Estimates from a network trained on simulations (not first-principles results):

With ML-r²SCAN, we obtain for Ba3Cu2Si4 (C2/m) an intensity reflection coefficient at 633 nm of 36.8 %.

Calculations on Bi4Ga5Zn (C2/m) with ML-r²SCAN yield an intensity reflection coefficient at 633 nm of 73.9 %.

Calculations on AgCu2Se4 (Fd-3m) with ML-r²SCAN yield an intensity reflection coefficient at 633 nm of 50.5 %.

Calculations on Y3Zn2 (P4/mmm) with ML-r²SCAN yield an intensity reflection coefficient at 633 nm of 49.6 %.

With ML-r²SCAN, we obtain for BiC2Zr3 (P6_3/mmc) an intensity reflection coefficient at 633 nm of 56.1 %.

With ML-r²SCAN, we obtain for Au2Pt5Zn2 (I4/mcm) an intensity reflection coefficient at 633 nm of 64.7 %.

Calculations on Rh6SrZr4 (P-6m2) with ML-r²SCAN yield an intensity reflection coefficient at 633 nm of 51.8 %.

With ML-r²SCAN, we obtain for LaRhMo6 (P4/mmm) an intensity reflection coefficient at 633 nm of 64.9 %.

Calculations on AuNbNi (Pnma) with ML-r²SCAN yield an intensity reflection coefficient at 633 nm of 56.7 %.

With ML-r²SCAN, we obtain for AuIn2Pd6 (C2/m) an intensity reflection coefficient at 633 nm of 62.2 %.

Calculations on CoCu4Y (Pmma) with ML-r²SCAN yield an intensity reflection coefficient at 633 nm of 63.4 %.

Calculations on CaGaPdSi2 (I-4m2) with ML-r²SCAN yield an intensity reflection coefficient at 633 nm of 47.4 %.